Machine-learning estimates, not calculations

* P63/mmc Cr2AlC(0001) on I-42d CuAlS2(103): estimated r²SCAN+rVV10 (remark: this method failed a lab check: work of separation) work of separation 2.83 J/m²
* cubic LaPd3(111) on an AlB2-type YSi2(10-11) substrate: estimated r²SCAN+rVV10 work of separation 2.47 J/m²
* I4/mmm Dy2O2Te(101) on P42/mnm MgF2(110): estimated r²SCAN+rVV10 work of separation 0.93 J/m²
* trigonal Ag2F(10-10) on a hexagonal AgCoO2(10-10) substrate: estimated r²SCAN+rVV10 (remark: this method failed a lab check: work of separation) work of separation 1.11 J/m²
* orthorhombic PtGe2(101) on a tetragonal CuAu(101) substrate: estimated r²SCAN+rVV10 work of separation 2.18 J/m²
* tetragonal Mo5Ge3(110) on a hexagonal CdSe(11-20) substrate: estimated r²SCAN+rVV10 (remark: this method failed a lab check: work of separation) work of separation 1.64 J/m²
* hexagonal YCu5(10-10) on a SiO2(001) [P4_12_12] substrate: estimated r²SCAN+rVV10 (remark: this method failed a lab check: work of separation) work of separation 2.72 J/m²
* hexagonal Be(0001) on a hexagonal V2AlC(0001) substrate: estimated r²SCAN+rVV10 work of separation 4.78 J/m²
* tetragonal WB(001) on a tetragonal ZrS(001) substrate: estimated r²SCAN+rVV10 work of separation 2.22 J/m²
* TiAl(101) on a TaSi2(10−11) (C40 type) substrate: estimated r²SCAN+rVV10 (remark: this method has passed no lab check, and failed one on pairs that react) work of separation 3.38 J/m²
* hexagonal WC(10-10) on a kagome CoSn(10-10) substrate: estimated r²SCAN+rVV10 work of separation 3.63 J/m²
* cubic V3Sb(110) on a cubic BaTe(100) substrate: estimated r²SCAN+rVV10 (remark: this method failed a lab check: work of separation) work of separation 1.36 J/m²
* β-Mo2N(001) on a hexagonal WC(10-10) substrate: estimated r²SCAN+rVV10 work of separation 4.23 J/m²
* Li(110) on a CeO2(110) (fluorite type) substrate: estimated r²SCAN+rVV10 (remark: this method failed a lab check: a work of adhesion's change between two substrates) work of separation 2.32 J/m²
* orthorhombic ZrGe2(021) on a hexagonal Zr5Al3C(10-10) substrate: estimated r²SCAN+rVV10 work of separation 2.71 J/m²
* rhombohedral RbSmSe2(10-14) on a cubic CaS(100) substrate: estimated r²SCAN+rVV10 work of separation 0.47 J/m²
* cubic RhSi(110) on a hexagonal Zr5Al3C(10-10) substrate: estimated r²SCAN+rVV10 work of separation 3.48 J/m²
* cubic Yb(111) on a cubic BaF2(111) substrate: estimated r²SCAN+rVV10 (remark: this method failed a lab check: work of separation) work of separation 0.57 J/m²
* P42/mnm SnO2(100) on P21/c PrCuS2(001): estimated r²SCAN+rVV10 work of separation 1.03 J/m²
* Cu(001) on a WB(112) (α-MoB type) substrate: estimated r²SCAN+rVV10 (remark: this method has passed no lab check, and failed one on pairs that react) work of separation 3.65 J/m²
* Ti(0001) on WSi2(001) (molybdenum disilicide structure): estimated r²SCAN+rVV10 (remark: this method has passed no lab check, and failed one on pairs that react) work of separation 4.65 J/m²
* tetragonal TiAlN2(001) [rock salt (100)] on a trigonal Li2CeP2(10-11) substrate: estimated r²SCAN+rVV10 (remark: this method failed a lab check: work of separation) work of separation 1.23 J/m²
* P63/mmc Nb4AlC3(0001) on Fm-3m PrH2(110): estimated r²SCAN+rVV10 work of separation 2.21 J/m²
* tetragonal RbN3(112) on a tetragonal Cu2CdSiTe4(110) substrate: estimated r²SCAN+rVV10 work of separation 0.48 J/m²